* cubic NaBr(110)/tetragonal SnO2(100) stack: ML-r2SCAN+rVV10 with HSE06 band edges conduction offset (film less substrate) 3.42 eV